Predictions of a model fitted to DFT for materials that may not exist (not calculations)

Task: estimate the ML-r2SCAN result for a-ZrO$_{2}$ with a Ca$_{3}$Hf overlayer (remark: a learned potential made the glass).
Answer: W$_{sep}$ (unrelaxed) 3.6 J/m2

Task: estimate the ML-r2SCAN result for IrV on amorphous SiO2 (remark: a learned potential made the glass).
Answer: W$_{sep}$ (unrelaxed) 1.6 J/m2

Q: What does ML-HSE06+SOC give for Al0.75Ga0.25Sb/Al0.375Ga0.625As on GaAs(001) (remark: this method failed a lab check)?
A: The E$_{v}$(Al$_{0.75}$Ga$_{0.25}$Sb) - E$_{v}$(Al$_{0.375}$Ga$_{0.625}$As) is 1.1 eV.

Q: What does ML-HSEsol give for the magnesium cadmium oxide MgCdO$_{2}$ (Cm, monoclinic) (remark: without LO-TO splitting)?
A: The highest Γ-point phonon frequency is 561 cm⁻¹.

Q: What does ML-r²SCAN with HSE06 band edges give for a Cl atom occupying a S lattice site in magnesium beryllium sulfide MgBeS$_{2}$ (I$\bar{4}$2d, tetragonal) (remark: further charges may be stable)?
A: The acceptor level (0/1-) above E$_{v}$ is 4.1 eV.

Task: estimate the ML model of a dielectric-dependent hybrid+SOC result for the junction between BaHf$_{x}$Ti$_{1-x}$O$_{3}$ (x = 0.75) and BaSnO$_{3}$, coherently strained to (001)-oriented KTa$_{0.25}$Nb$_{0.75}$O$_{3}$ (remark: this method failed a lab check).
Answer: E$_{v}$(BaHf$_{0.75}$Ti$_{0.25}$O$_{3}$) - E$_{v}$(BaSnO$_{3}$) 0.4 eV

Q: What does ML-r2SCAN give for the cesium scandium indium selenide CsSc$_{3}$In$_{2}$Se$_{6}$ (P$\bar{1}$, triclinic)?
A: The compression modulus is 28 GPa.

Q: What does ML-r2SCAN give for the interface between Nb$_{3}$Ir and diamond(001)?
A: The interfacial energy γ is 3.9 J/m2.

Q: What does ML-r²SCAN+U+rVV10 give for HfMg$_{3}$Nb$_{2}$Mo$_{3}$O$_{18}$ (P4$_{2}$nm, tetragonal)?
A: The predicted band gap is 1.6 eV.

Q: What does ML-r2SCAN give for a (10$\bar{1}$0)-oriented surface of AcCuPd$_{3}$ intermetallic (P6$_{3}$/mmc, hexagonal)?
A: The work function is 3.1 eV.

Q: What does ML-r2SCAN give for K6Rb2Ca3MgO8 (Ibam)?
A: The electron effective mass is 0.5 m_e.

Q: What does ML-r²SCAN+rVV10 with HSE06 band edges give for P on S's site in ZnInNS (P4/mbm) (remark: further charges may be stable)?
A: The acceptor level (0/1-) above E$_{v}$ is 0.3 eV.

Task: estimate the ML-r2SCAN result for the calcium strontium tin oxide Ca$_{3}$SrSn$_{4}$O$_{12}$ (Pmmm, orthorhombic).
Answer: static relative permittivity 18

Q: What does ML-HSE06 give for K2Au3S4 (Fddd)?
A: The predicted band gap is 0.8 eV.

Task: estimate the ML-r²SCAN+rVV10 result for the manganese niobium selenide MnNb$_{3}$Se$_{8}$ (P$\bar{6}$m2, hexagonal).
Answer: predicted band gap 0.0 eV

Task: estimate the ML-r2SCAN result for Y$_{5}$ScAl$_{4}$ intermetallic (P4/mmm, tetragonal).
Answer: predicted band gap 0.0 eV